A fitted model's guesses for known or invented materials (not first-principles results).

| formula | space group | case | method | remark | result |
|---|---|---|---|---|---|
| ZrRhCu2 | Pmmn | interchange of one Rh atom and one Zr atom, charge: 0 | ML-r²SCAN | - | swap energy ΔE_swap for two nearby atoms 1.86 eV |
| chalcopyrite AgInTe2(001) grown on cubic TiN(100) | - | - | ML-r2SCAN+rVV10 | this method failed a lab check | interfacial work of separation 0.83 J m-2 |